{"formula": "VO(PO4)", "sg": "Cc", "xc": "ML-r²SCAN", "θ_D (from mean phonon frequency) [K]": 970}
{"formula": "RbAgF4", "sg": "I4/mcm", "xc": "ML-r²SCAN", "θ_D (from mean phonon frequency) [K]": 437}
{"formula": "ScB2", "sg": "P6/mmm", "xc": "ML-r²SCAN", "θ_D (from mean phonon frequency) [K]": 944}
{"formula": "Li5ReS6", "sg": "P-42m", "xc": "ML-r²SCAN", "θ_D (from mean phonon frequency) [K]": 492}
{"formula": "SiTe", "sg": "Cm", "xc": "ML-r²SCAN", "θ_D (from mean phonon frequency) [K]": 388}
{"formula": "C20H42S2", "sg": "P-1", "xc": "ML-r2SCAN+rVV10", "θ_D (from mean phonon frequency) [K]": 2153}
{"formula": "ordered AlAs0.5Sb0.5", "sg": "I-42d", "xc": "ML-r²SCAN", "θ_D (from mean phonon frequency) [K]": 416}
{"formula": "AgCuPS4", "sg": "I-4", "xc": "ML-r2SCAN+rVV10", "θ_D (from mean phonon frequency) [K]": 434}